{"formula": "monoclinic As₆Te₅Se", "sg": "C2/m, no. 12", "xc": "ML-r2SCAN+rVV10", "K0 [GPa]": 43}
{"formula": "C15H10ClNO2", "sg": "P2", "xc": "ML-r2SCAN+rVV10", "electron band mass [m0]": 7}
{"formula": "cubic Y₃AlC₃", "sg": "F4̄3m, no. 216", "xc": "ML-r2SCAN", "G-modulus [GPa]": 62}
{"formula": "Pt3Zn on GaAs(110)", "xc": "ML-r2SCAN with HSE06 band edges", "remark": "this method failed a lab check", "Ec − EF at the interface [eV]": 0.7}
{"formula": "orthorhombic LiCd₂InS₄(110) slab", "sg": "Pmn2₁, no. 31", "xc": "an ML model of the study of adsorption in HSE06+D4 (starting from r2SCAN's structures)", "HSE06-D4 adsorption energy of CO [eV]": -0.4}
{"formula": "amorphous Ag22Ga25Se53", "xc": "ML-r2SCAN+rVV10", "remark": "a learned potential made the glass", "density (d) [g/cm³]": 5.7}
{"formula": "HfTiN2", "sg": "P4/mmm", "xc": "ML-HSE06", "estimated band-gap energy [eV]": 0.0}
{"formula": "non-crystalline hafnium zirconium lanthanum oxide (Zr/(Hf+Zr+La) = 0.17, La/(Hf+Zr+La) = 0.11)", "xc": "ML-r2SCAN+rVV10", "remark": "a learned potential made the glass", "Young's modulus (Y) [GPa]": 137}
{"formula": "hexagonal In₅Sn₃", "sg": "P6₃/mcm, no. 193", "xc": "ML-r2SCAN", "average linear thermal expansion coefficient at 300 K [ppm/°C]": 23}
{"formula": "triclinic C₁₀H₇O₅W", "sg": "P1̄, no. 2", "xc": "ML-HSE06", "estimated band-gap energy [eV]": 3.1}
{"formula": "Sn (100) on a ZnTiO₃ (0001) substrate", "xc": "ML-r2SCAN+rVV10", "remark": "this method failed a lab check", "ideal work of separation [J m-2]": 0.7}
{"formula": "monoclinic ZnMnSi₂O₆", "sg": "P2₁/c, no. 14", "case": "at T = 300 K", "xc": "ML-r2SCAN", "phonon thermal conductivity of the isotopically pure crystal [W/m-K]": 3}
{"formula": "tetragonal TiAl (110)/rhombohedral CaPdF₆ (011̄2) interface", "xc": "ML-r2SCAN+rVV10 with HSE06 band edges", "remark": "this method failed a lab check", "Ec − EF at the interface [eV]": 1.0}
{"formula": "triclinic C₁₁H₁₀O₄", "sg": "P1̄, no. 2", "xc": "ML-r2SCAN", "high-frequency relative permittivity": 3.0}
{"formula": "trigonal HfMn₂Re₂C₄(011̄2) slab", "sg": "P3̄m1, no. 164", "xc": "ML-r2SCAN", "work function φ [eV]": 4.1}
{"formula": "monoclinic KIr(PO₄)₂", "sg": "C2/m, no. 12", "xc": "ML-r2SCAN, quasi-harmonic to first order", "mean linear thermal expansion coefficient at 300 K from r2SCAN [ppm/°C]": 12}
{"formula": "NaGdMo2O8", "sg": "P2/c", "case": "(100) surface", "xc": "ML-r2SCAN", "VBM depth below vacuum [eV]": 6.6}
{"formula": "SnZr5S8", "sg": "F-43m", "xc": "ML-r2SCAN", "estimated band-gap energy [eV]": 0.0}
{"formula": "monoclinic Cu₈Mg₄Si₄AsTe₁₅", "sg": "Cm, no. 8", "xc": "ML-HSEsol", "estimated band-gap energy [eV]": 0.4}
{"formula": "TiAl(101) on Si3N4(10−10) (β-silicon nitride structure)", "xc": "ML-r2SCAN+rVV10 with HSE06 band edges", "Ec − EF at the interface [eV]": 3.1}
{"formula": "PdCu₃/ZnSe (001) contact", "xc": "ML-r2SCAN with HSE06 band edges", "remark": "this method failed a lab check", "Ec − EF at the interface [eV]": 1.2}
{"formula": "trigonal ordered Si₀.₅Ge₀.₅", "sg": "P3m1, no. 156", "case": "point defect Geᵢ", "xc": "ML-r2SCAN with HSE06 band edges", "remark": "further charges may be stable", "(0/-) defect level above the top of the valence band [eV]": 0.8}
{"formula": "GaTaN2", "sg": "P63/mmc", "xc": "ML-r2SCAN", "average linear thermal expansion coefficient at 300 K [ppm/°C]": 7}
{"formula": "MnIrTe", "sg": "F-43m", "case": "Ir and Te on each other's sites, charge: 0", "xc": "ML-r2SCAN", "energy cost of swapping two nearby atoms [eV]": 2.6}